tetragonal Cu₂ZnGeS₄(001)/tetragonal BiOCl(001) | ML-r²SCAN+rVV10 | interface dipole potential step ΔV: 0.1 eV